Machine-learning estimates, not calculations

## Cmc21 Si2N2O(100) on R-3m MgB9N(0001)
ML-r²SCAN+rVV10 results
ideal work of separation: 3.47 J/m²

## P213 PdGa(110) on P-3m1 SnSe2(0001)
ML-r²SCAN+rVV10 results
remark: this method failed a lab check: work of separation
ideal work of separation: 1.09 J/m²

## Al(001) on NbB(010) (CrB structure)
ML-r²SCAN+rVV10 results
remark: this method has passed no lab check, and failed one on pairs that react
ideal work of separation: 3.47 J/m²

## Pnma HfSi(210) on P3221 SiO2(10-10)
ML-r²SCAN+rVV10 results
remark: this method failed a lab check: work of separation
ideal work of separation: 2.44 J/m²

## Cmcm LaRh(111) on Cmcm YSi(010)
ML-r²SCAN+rVV10 results
ideal work of separation: 1.79 J/m²

## Pm-3m HoHg(110)/Fm-3m CeO<sub>2</sub>(111)
ML-r²SCAN+rVV10 results
remark: this method failed a lab check: work of separation
ideal work of separation: 2.26 J/m²

## Cu3Au(100) [Pm-3m]/Ag2BaSnSe4(001) [I222] interface
ML-r²SCAN+rVV10 results
remark: this method failed a lab check: work of separation
ideal work of separation: 1.56 J/m²

## Pm-3m HfRu(110) on R-3m BaGeF6(11-20)
ML-r²SCAN+rVV10 results
remark: this method failed a lab check: work of separation
ideal work of separation: 0.81 J/m²

## Pm-3m LaPd3(110) on I-43d Y2C3(110)
ML-r²SCAN+rVV10 results
ideal work of separation: 3.17 J/m²

## P63/mmc Tm(10-10) on Pm-3m LuPd(100)
ML-r²SCAN+rVV10 results
ideal work of separation: 2.97 J/m²

## Cmcm NiB(010)/Pnma FeB(110)
ML-r²SCAN+rVV10 results
ideal work of separation: 2.9 J/m²

## P6<sub>3</sub>/mmc V<sub>2</sub>AlC(0001)/P6<sub>3</sub>/mmc AlTi<sub>4</sub>N<sub>3</sub>(0001)
ML-r²SCAN+rVV10 results
ideal work of separation: 5.63 J/m²

## P4/mmm MnPt(101) on P-3m1 MgO2H2(0001)
ML-r²SCAN+rVV10 results
remark: this method failed a lab check: work of separation
ideal work of separation: 0.48 J/m²

## R-3 Te<sub>4</sub>O<sub>9</sub>(0001)/R-3m TlBiTe<sub>2</sub>(0001)
ML-r²SCAN+rVV10 results
ideal work of separation: 0.38 J/m²

## Fm-3m ZrB<sub>12</sub>(100)/I4/mmm Ba<sub>4</sub>Sb<sub>2</sub>O(001)
ML-r²SCAN+rVV10 results
remark: this method failed a lab check: work of separation
ideal work of separation: 1.56 J/m²

## I-42m Cu2CdSnTe4(001) on I-4 ZnIn2Te4(100)
ML-r²SCAN+rVV10 results
ideal work of separation: 0.42 J/m²